Estimated by a model fitted to DFT

Q: What does ML-r2SCAN+rVV10 give for a film of perovskite LaRhO₃(001) on orthorhombic Ag₂SO₄(011)?
A: The work of interfacial separation is 1.5 J/m^2.

Q: What does ML-r2SCAN+rVV10 give for Nb(110) on MoN(0001) (δ-MoN structure) (remark: this method has passed no lab check, and failed one on pairs that react)?
A: The work of separation (WoS) is 5 J/m^2.

Task: estimate the ML-r2SCAN+rVV10 result for a film of tetragonal Ti₅Si₄(100) on cuprite Cu₂O(110) (remark: this method failed a lab check: work of separation).
Answer: work of interfacial separation 3.4 J/m^2

Task: estimate the ML-r2SCAN+rVV10 result for a film of cubic CsBr(110) on monoclinic InTaO₄(110).
Answer: work of interfacial separation 0.5 J/m^2

Q: What does ML-r2SCAN+rVV10 give for Fm-3m K2Se(111) on R-3 ZnPtF6(01-12)?
A: The work of interfacial separation is 0.8 J/m^2.

Task: estimate the ML-r2SCAN+rVV10 result for a film of orthorhombic TiSi(110) on cubic LiCl(100) (remark: this method failed a lab check: work of separation).
Answer: work of interfacial separation 0.4 J/m^2

Task: estimate the ML-r2SCAN+rVV10 result for a film of AlB2-type YbSi₂(112̄0) on cubic CaO(100) (remark: this method failed a lab check: work of separation).
Answer: work of interfacial separation 0.8 J/m^2

Q: What does ML-r2SCAN+rVV10 give for the Al₃Sc(111)/WO₃(001) interface (remark: this method failed a lab check: a work of adhesion's change between two substrates)?
A: The work of separation (WoS) is 2.1 J/m^2.

Q: What does ML-r2SCAN+rVV10 give for P63/mmc NiSb(10-11) on Pm-3m LuMg(110)?
A: The work of interfacial separation is 3 J/m^2.

Q: What does ML-r2SCAN+rVV10 give for a film of fcc Pd(100) on tetragonal Rb₂CaH₄(001) (remark: this method failed a lab check: work of separation)?
A: The work of interfacial separation is 1.3 J/m^2.

Q: What does ML-r2SCAN+rVV10 give for Pm-3m FeNi3(111) on I4/mcm Ta2Ni(110)?
A: The work of interfacial separation is 5.3 J/m^2.

Task: estimate the ML-r2SCAN+rVV10 result for the Sn(100)/LaAlO₃(101̄0) interface (remark: this method failed a lab check: a work of adhesion's change between two substrates).
Answer: work of separation (WoS) 0.7 J/m^2

Task: estimate the ML-r2SCAN+rVV10 result for the Pb(001)/B-terminated VB₂(0001) interface (remark: this method has passed no lab check, and failed one on pairs that react).
Answer: work of separation (WoS) 1.5 J/m^2

Task: estimate the ML-r2SCAN+rVV10 result for P6/mmm YbSi2(11-20) on Pm-3m ErMg(100).
Answer: work of interfacial separation 2.5 J/m^2

Task: estimate the ML-r2SCAN+rVV10 result for I41/a BaAu2O4(100) on Pmn21 Cu2CdGeS4(110).
Answer: work of interfacial separation 1.2 J/m^2

Q: What does ML-r2SCAN+rVV10 give for a film of cubic NiAl(110) on orthorhombic InI(001) (remark: this method failed a lab check: work of separation)?
A: The work of interfacial separation is 0.7 J/m^2.

Task: estimate the ML-r2SCAN+rVV10 result for a film of orthorhombic ZrSi(010) on bcc Nb(110).
Answer: work of interfacial separation 4.4 J/m^2

Task: estimate the ML-r2SCAN+rVV10 result for a film of orthorhombic ZrTe₅(010) on trigonal Nd₂O₂Se(0001) (remark: this method failed a lab check: work of separation).
Answer: work of interfacial separation 0.4 J/m^2

Task: estimate the ML-r2SCAN+rVV10 result for a film of cubic AcH₂(111) on rhombohedral PdCoO₂(011̄5).
Answer: work of interfacial separation 3.1 J/m^2

Task: estimate the ML-r2SCAN+rVV10 result for a film of hexagonal Co(101̄1) on wurtz-stannite Cu₂ZnSiS₄(010) (remark: this method failed a lab check: work of separation).
Answer: work of interfacial separation 1.5 J/m^2

Task: estimate the ML-r2SCAN+rVV10 result for a film of bcc Mo(100) on monoclinic LaVO₄(001) (remark: this method failed a lab check: work of separation).
Answer: work of interfacial separation 2.1 J/m^2

Task: estimate the ML-r2SCAN+rVV10 result for the Tl(0001)/PtSi(111) interface (remark: this method has passed no lab check, and failed one on pairs that react).
Answer: work of separation (WoS) 1.4 J/m^2

Q: What does ML-r2SCAN+rVV10 give for a film of monoclinic Cu₂SiSe₃(010) on cubic CuCl(110)?
A: The work of interfacial separation is 0.6 J/m^2.

Q: What does ML-r2SCAN+rVV10 give for a film of cubic TmAu(100) on orthorhombic ScAlO₃(100) (remark: this method failed a lab check: work of separation)?
A: The work of interfacial separation is 2 J/m^2.